Machine-learning estimates, not calculations

1. P6222 TaGe2(0001) on Fm-3m NdSe(100): ML-predicted r²SCAN+rVV10 work of separation 1.8 J/m²
2. HfTe3 (001)/ThIr5 (11-21) interface: ML-predicted r²SCAN+rVV10 work of separation 1.8 J/m²
3. Pn-3m Cu2O(111) on 6H SiC(0001)A: ML-predicted r²SCAN+rVV10 work of separation 2.8 J/m²
4. R-3m TlErS2(0001) on I41/amd ZrSiO4(100): ML-predicted r²SCAN+rVV10 work of separation 0.2 J/m²
5. Pnma NiSi(001) on I4/mmm TiGa3(112): ML-predicted r²SCAN+rVV10 work of separation 2.6 J/m²
6. ScAlN2 (010) [wurtzite (10-10)]/Ag2BaSnS4 (001) interface: ML-predicted r²SCAN+rVV10 work of separation 1.5 J/m²
7. TmNiSb (110)/La3TaO7 (001) interface: ML-predicted r²SCAN+rVV10 work of separation 1.5 J/m²
8. YZn (111)/TiPtSn (100) interface: ML-predicted r²SCAN+rVV10 (remark: this method failed a lab check: work of separation) work of separation 2.6 J/m²
9. ZrW2 (110)/RbLaS2 (10-14) interface: ML-predicted r²SCAN+rVV10 (remark: this method failed a lab check: work of separation) work of separation 1.7 J/m²
10. Ibam V6Si5(010) on P4/mmm NbRu(101): ML-predicted r²SCAN+rVV10 work of separation 4.7 J/m²
11. Nb3Ge (110)/TiTc (110) interface: ML-predicted r²SCAN+rVV10 work of separation 4.9 J/m²
12. In(101) on B-ended ZrB2(0001) (aluminium diboride structure): ML-predicted r²SCAN+rVV10 (remark: this method has passed no lab check, and failed one on pairs that react) work of separation 2.4 J/m²
13. GeSb2Te4 (0001)/MgPSe3 (0001) interface: ML-predicted r²SCAN+rVV10 work of separation 0.2 J/m²
14. BaMoO3 (100)/BaS3 (100) interface: ML-predicted r²SCAN+rVV10 (remark: this method failed a lab check: work of separation) work of separation 1.2 J/m²
15. Be (0001)/V2O5 (001) (shcherbinaite structure) stack: ML-predicted r²SCAN+rVV10 (remark: this method failed a lab check: a work of adhesion's change between two substrates) work of separation 2 J/m²
16. DyH2 (110)/Hf (10-11) interface: ML-predicted r²SCAN+rVV10 work of separation 2.1 J/m²
17. FeSi (110)/Ga4GeO8 (001) interface: ML-predicted r²SCAN+rVV10 work of separation 2.1 J/m²
18. TiAl (001)/CaZrO3 (001) interface: ML-predicted r²SCAN+rVV10 (remark: this method failed a lab check: work of separation) work of separation 2.3 J/m²
19. V3Ge (110)/Ca4As2O (001) interface: ML-predicted r²SCAN+rVV10 (remark: this method failed a lab check: work of separation) work of separation 1.6 J/m²
20. Mo3B2 (100)/SrTl (110) interface: ML-predicted r²SCAN+rVV10 work of separation 2.3 J/m²
21. F-43m GaAs(100) on P21/c Ca3WO6(001): ML-predicted r²SCAN+rVV10 work of separation 1.5 J/m²
22. Pm-3m Ti3AlN(111) on Fm-3m Au(111): ML-predicted r²SCAN+rVV10 work of separation 3.9 J/m²
23. PrB6 (111)/NbP (101) interface: ML-predicted r²SCAN+rVV10 work of separation 1.9 J/m²
24. TiH2 (101)/InTe (100) interface: ML-predicted r²SCAN+rVV10 work of separation 0.8 J/m²
25. Immm V3B4(112) on Fm-3m Cu(111): ML-predicted r²SCAN+rVV10 work of separation 3.4 J/m²
26. SiC2N4 (100)/TbNiSb (110) interface: ML-predicted r²SCAN+rVV10 work of separation 1.3 J/m²
27. Ag2BaS2 (10-11)/InP (100) interface: ML-predicted r²SCAN+rVV10 work of separation 0.9 J/m²
28. NiGe (101)/NdNbO4 (22-1) interface: ML-predicted r²SCAN+rVV10 (remark: this method failed a lab check: work of separation) work of separation 1.2 J/m²
29. P4/mmm FePt(001) on Fm-3m Co2MnSn(110): ML-predicted r²SCAN+rVV10 work of separation 4.4 J/m²
30. Cmcm NbB(010) on Pnma YCuS2(100): ML-predicted r²SCAN+rVV10 (remark: this method failed a lab check: work of separation) work of separation 1.7 J/m²
31. ZrW2 (100)/MgSiAs2 (001) interface: ML-predicted r²SCAN+rVV10 (remark: this method failed a lab check: work of separation) work of separation 3.4 J/m²
32. SrSb2O6 (10-12)/Bi2O2S (021) interface: ML-predicted r²SCAN+rVV10 work of separation 0.8 J/m²